{"compound": "(331)-oriented antifluorite dilithium polonide surface", "system": "from the bulk band edges", "method": "ML-HSE06", "electron affinity [eV]": 2.28}
{"compound": "(101)-oriented Sc₇YSe₄O₈ surface", "space_group": "Pnma, No. 62", "system": "from the bulk band edges", "method": "ML-HSE06", "electron affinity [eV]": 3.15}
{"compound": "(112̄0)-oriented IrCaBa₃O₆ surface", "space_group": "R3̄c, No. 167", "system": "from the bulk band edges", "method": "ML-r2SCAN", "electron affinity [eV]": 1.93}
{"compound": "(011̄2)-oriented MoRhF₆ surface", "space_group": "R3̄, No. 148", "system": "from the bulk band edges", "method": "ML-r²SCAN+U", "electron affinity [eV]": 5.56}
{"compound": "(011̄5)-oriented magnesium orthophosphate surface", "space_group": "R3̄m, No. 166", "system": "from the bulk band edges", "method": "ML-HSE06", "electron affinity [eV]": 1.53}
{"compound": "(11̄0)-oriented Ti₃In₄O₁₂ surface", "space_group": "P1, No. 1", "system": "from the bulk band edges", "method": "ML-HSE06", "electron affinity [eV]": 3.82}
{"compound": "(001)-oriented ZnTl₂Cl₈ surface", "space_group": "C2/m, No. 12", "system": "from the bulk band edges", "method": "ML-HSE06", "electron affinity [eV]": 5.97}
{"compound": "(101)-oriented AlInAg₂Te₄ surface", "space_group": "I4̄, No. 82", "system": "from the bulk band edges", "method": "ML-HSE06", "electron affinity [eV]": 4.06}